Surrogate-model predictions

We ran ML-predicted HSE06 on a Ga_Al-W_Al pair in alpha-aluminum oxide and found that its binding energy Eb (positive = bound) for (Ga_Al–W_Al)²⁻ formed from Ga_Al⁰ + W_Al²⁻ is 0.29 eV. When a F_i-O_i pair in ordered Hf0.5Zr0.5O2 [Pc, No. 7] (an ordered alloy) is calculated with ML-HSE06, the binding energy Eb (positive = bound) for (F_i–O_i)²⁺ formed from F_i⁰ + O_i²⁺ is 0.6 eV.